Machine-learning estimates, not calculations

Compound & Space group & System & Functional & Remark & Result \\
\hline
anatase TiO2 & I4_1/amd, No. 141 & interstitial P diffusion, charge state +3 & ML-DFT-r2SCAN & - & migration barrier 1.68 eV \\
wurtzite GaN & P6_3mc, No. 186 & Hf–C complex (Hf_Ga–C_Ga) & ML-predicted DFT-HSE06 & shallow levels aren't counted & (+/0) level relative to the valence band maximum 3.02 eV \\
m-ZrO2 & - & Nb–Ag complex (Nb_Zr–Ag_Zr) & ML-DFT-HSE06 & - & complex binding energy ((Ag_Zr-Nb_Zr)^• from Ag_Zr^× + Nb_Zr^•, positive if bound) 0.21 eV \\
diamond cubic Si & - & F–S complex (F_i–S_Si) & surrogate DFT-HSE06 & - & complex binding energy ((S_Si-F_i)^• from S_Si^× + F_i^•, positive if bound) 1.86 eV \\
2H-WS2 & P6_3/mmc, No. 194 & Mo–Fe complex (Mo_W–Fe_W) & estimated DFT-HSE06 & - & complex binding energy (Fermi level in the middle of the gap, positive if bound) -0.12 eV \\
beta-Ga2O3 & C2/m & Li on Ga's site next to Y on Ga's site & estimated DFT-HSE06 & shallow levels aren't counted & (0/-) level relative to the valence band maximum 1.58 eV \\
zinc-blende GaAs & - & Sr–Mg complex (Sr_Ga–Mg_Ga) & estimated DFT-HSE06 & - & complex binding energy ((Mg_Ga-Sr_Ga)′ from Mg_Ga′ + Sr_Ga^×, positive if bound) 0.13 eV \\
zinc-blende Si0.5Ge0.5 & - & vanadium atom occupying a Si lattice site complexed with a vanadium atom occupying a Si lattice site, ordered arrangement of the alloy atoms & estimated DFT-HSE06 & - & complex binding energy (Fermi level at the conduction band minimum, positive if bound) -0.11 eV \\
fluorite CeO$_{2}$ & - & defect pair of an Al dopant on a Ce site and a Mn dopant on a Ce site & ML-DFT-HSE06 & - & complex binding energy ((Al_Ce-Mn_Ce)^•• from Al_Ce^• + Mn_Ce^•, positive if bound) 0.63 eV \\
α-quartz GeO2 & P3_121, No. 152 & interstitial Mo diffusion, charge state +4 & ML-estimated DFT-r2SCAN & - & migration barrier 1.45 eV \\
rhombohedral LaAlO3 & R-3c, No. 167 & Y–C complex (Y_La–C_La) & ML-DFT-HSE06 & - & complex binding energy ((C_La-Y_La)^•••• from C_La^•••• + Y_La^×, positive if bound) 0.26 eV \\
zinc-blende CdTe & F-43m, No. 216 & interstitial In diffusion, charge state +3 & ML-DFT-r2SCAN & - & migration barrier 1.05 eV \\
bixbyite Sc2O3 & Ia-3, No. 206 & interstitial Ag diffusion, charge state +2 & surrogate DFT-r2SCAN & - & migration barrier 1.52 eV \\
zinc-blende ZnTe & F-43m, No. 216 & diffusion of Zn-site C via Zn vacancies, charge state -2 & ML-estimated DFT-r2SCAN & - & migration barrier 2.09 eV \\
alpha-SnO & P4/nmm & K on Sn's site next to Li on Sn's site & estimated DFT-HSE06 & shallow levels aren't counted & (0/-) level relative to the valence band maximum 0.17 eV \\
InGaZnO4 & P2/m, No. 10 & Hf–Fe complex (Hf_In–Fe_Zn), ordered arrangement of the alloy atoms & ML-predicted DFT-HSE06 & shallow levels aren't counted & (2+/+) level's depth below the conduction band minimum 1.16 eV \\